InGe₄Te₅ (No. 173) by ML-r²SCAN+rVV10 -> intraband plasma frequency 2.46 eV
Mg₂Cu₃Si (No. 194) by ML-DFT (r2SCAN) -> intraband plasma frequency 5.26 eV
Lu2CoGa8 (P4/mmm) by ML-DFT (r2SCAN) -> intraband plasma frequency 5.09 eV
Sn₄BiOsN₈ (No. 129) by ML-DFT (r2SCAN) -> intraband plasma frequency 2.26 eV
La₂Rh₃Ga (No. 69) by ML-DFT (r2SCAN) -> intraband plasma frequency 2.75 eV
TiAuBi₂ (No. 164) by an ML model of the bands' velocities (r²SCAN, with PBEsol's spin-orbit correction) -> plasma energy ħω_p (r2SCAN) 3.75 eV
CrRh₄CuAl₂ (No. 123) by ML-DFT (r2SCAN) -> intraband plasma frequency 2.71 eV
Mg₃Al₅Zn₃Ag₅ (No. 160) by ML-DFT (r2SCAN) -> intraband plasma frequency 5.73 eV
YScZnIn (P4/m) by ML-DFT (r2SCAN) -> intraband plasma frequency 3.14 eV
Hf₃MgCo₃Sn₂Ir₃ (No. 8) by ML-DFT (r2SCAN) -> intraband plasma frequency 2.10 eV
Sc₄NiRh₂Pd (No. 166) by ML-DFT (r2SCAN) -> intraband plasma frequency 5.19 eV
Ni35Sn10Te14Se7 (C2) by ML-r²SCAN+rVV10 -> intraband plasma frequency 2.03 eV
Y₃PtSi₆ (No. 166) by ML-DFT (r2SCAN) -> intraband plasma frequency 3.12 eV
BiZr2O2 (P-3m1) by ML-r²SCAN+rVV10 -> intraband plasma frequency 4.12 eV
NiRh₄Zn₂Sn (No. 123) by ML-DFT (r2SCAN) -> intraband plasma frequency 4.07 eV
Sc₃RhO (No. 140) by ML-DFT (r2SCAN) -> intraband plasma frequency 2.70 eV
HfPt₆Cr (No. 123) by ML-DFT (r2SCAN) -> intraband plasma frequency 3.96 eV
LaPd2Al (Pnma) by ML-DFT (r2SCAN) -> intraband plasma frequency 2.91 eV
Sr2InAl (Imm2) by ML-DFT (r2SCAN) -> intraband plasma frequency 3.22 eV
Rh₆AuAs₄ (No. 7) by ML-DFT (r2SCAN) -> intraband plasma frequency 2.35 eV
Sc₂RhGa₁₀ (No. 139) by ML-DFT (r2SCAN) -> intraband plasma frequency 3.78 eV
AuTe2F (Cm) by ML-r²SCAN+rVV10 -> intraband plasma frequency 0.84 eV
Ta₈Al₃Zn₉Mo₆ (No. 166) by ML-DFT (r2SCAN) -> intraband plasma frequency 2.33 eV
Sc₄Pt₂PdGa (No. 166) by ML-DFT (r2SCAN) -> intraband plasma frequency 4.67 eV